Compound	Symmetry	Case	Method	Remark	Result
Zn$_{0.25}$Cd$_{0.75}$S$_{0.3125}$Te$_{0.6875}$/Zn$_{0.25}$Cd$_{0.75}$Se$_{0.875}$Te$_{0.125}$ heterojunction, strained to CdSe$_{0.6875}$Te$_{0.3125}$ (001)	-	-	ML-HSE06 + SOC	this method failed a lab check	valence band lineup (Zn$_{0.25}$Cd$_{0.75}$S$_{0.3125}$Te$_{0.6875}$ measured from Zn$_{0.25}$Cd$_{0.75}$Se$_{0.875}$Te$_{0.125}$) 0.28 eV
platinum digermanide/aluminum arsenide (001)	-	-	ML-r2SCAN	-	specific interface energy γ$_{i}$ 0.70 J m⁻²
Zr$_{23}$O$_{4}$N$_{28}$	C2/m	(111) surface	ML-r2SCAN	-	ionization potential (IP) 4.91 eV
YLi$_{3}$N$_{2}$	Pmc2$_{1}$	-	ML-HSE06	-	predicted bandgap 3.09 eV